This document contains no calculations or measurements, only machine-learned estimates of what each named method would give. Some random noise has been added.

With ML-r2SCAN+rVV10, the relaxed interfacial work of separation for Y2SiO5(001) (X2 oxyorthosilicate structure) covered first with N at a coverage of 0.54 ML and then with Cr(110) (remark: this method failed a lab check: a work of adhesion's change between two substrates) is about 1.1 J/m².
According to ML-r2SCAN+rVV10, the work of separation (relaxed, with the impurity staying on whichever surface gives the lower energy) for an overlayer of Pb(111) on Hf-ended aluminium diboride-type HfB2(0001) with 0.86 ML of O at the buried interface (remark: this method has passed no lab check, and failed one on pairs that react) equals about 0.72 J/m2.
Note on Mo2N(001) (anti-anatase structure) covered first with 2.8e14 atoms/cm² of H and then with Cu(111) (remark: not checked against measurements): relaxed interfacial work of separation with ML-r2SCAN is about 2.27 J/m².
At the ML-r2SCAN+rVV10 level, the work of separation after relaxation for the Mo(110)/X1 oxyorthosilicate-type La2SiO5(100) stack with S at a dose of 8.6e14 cm^-2 between the layers (remark: this method failed a lab check: a work of adhesion's change between two substrates) is 0.71 J/m².
The film-substrate work of separation (including relaxation, with the impurity remaining on the surface where it is more stable) that ML-r2SCAN+rVV10 assigns to Ir(111) on β-YF3-type YF3(111) with Cl at 0.83 monolayer coverage between them (remark: this method failed a lab check: a work of adhesion's change between two substrates) is 0.6 J/m².
Note on an overlayer of Rh(001) on La2O3(0001) (A-type sesquioxide structure) with O at a dose of 3.7e14 cm^-2 at the buried interface (remark: this method failed a lab check: a work of adhesion's change between two substrates): relaxed adhesion energy (work per area to split the interface, minimized over which surface keeps the impurity) with ML-r2SCAN+rVV10 is about 1.6 J/m².
According to ML-r2SCAN, the relaxed film-substrate work of separation for the Rh(111)/Ti-ended 312 MAX-type Ti3SiC2(0001) boundary decorated with 0.11 ML of H (remark: not checked against measurements) equals 5.0 J/m².
Note that the ML-r2SCAN+rVV10 work of separation after relaxation for the Rh(001)/corundum-type Al2O3(0001) stack with H impurities at 1.2e15 cm⁻² between the layers (remark: this method failed a lab check: a work of adhesion's change between two substrates) is about 1.22 J/m².
Note on a film of Pd(111) on rock salt-type TiN(110) with H at a dose of 2.3e14 cm^-2 at the interface (remark: this method has passed no lab check, and failed one on pairs that react): work of separation after relaxation with ML-r2SCAN+rVV10 is about 3.28 J/m2.
